Formula & Space group & Case & Functional & Remark & Result \\
\hline
amorphous Sb60P10Te12S18 (at.%) & - & - & ML-r2SCAN with HSE06's shift & a learned potential made the glass; this method failed a lab check & predicted Tauc optical gap 0.35 eV \\
NaSr2SbSe & P4/nmm & neutral Se vacancy, Se-rich & ML-r2SCAN & - & ΔE_f 5.05 eV \\
potassium hafnium vanadium oxide (KHf2V3O12) & R-3c & - & ML-HSE06 & - & predicted VBM–CBM gap 4.58 eV \\
magnesium zinc beryllium telluride (MgZnBe2Te4) & I-4 & Zn-on-Te antisite defect (Zn_Te), in the growth regime where the defect forms most readily & ML-r2SCAN with HSE06 band edges & further charges may be stable & formation energy for E_F in the middle of the band gap 3.24 eV \\
bismuth telluride (Bi2Te3) & R3m & O atom occupying a Bi lattice site (O_Bi) & ML-r2SCAN+rVV10 with HSE06 band edges & further charges may be stable & ε(0/1+) − E_v 0.22 eV \\
holmium rhodium silicide (Ho2Rh3Si5) & Ibam & (011) slab & ML-r2SCAN & - & E_ads(H) from r2SCAN -0.39 eV \\
AgSr deposited on SiO2 & - & - & ML-r2SCAN & a learned potential made the glass & work of adhesion W_ad for rigid separation 2.14 J/m^2 \\
In2VBe3 & R-3m & (01-12) surface & ML-r2SCAN & - & work function φ 4.24 eV \\